| crystal | symmetry | functional | m_h* [m₀] |
|---|---|---|---|
| C7H9NO | P21/c, no. 14 | ML-r²SCAN+rVV10 | 6.4 |
| cesium silver vanadium sulfide CsAg2VS4 | Ama2, no. 40 | ML-r²SCAN+rVV10 | 1.23 |
| lithium iron copper oxide Li4FeCuO6 | C2, no. 5 | ML-r²SCAN+U | 3.5 |
| KW2O5(AsO4) | P212121, no. 19 | ML-DFT-r2SCAN | 4.8 |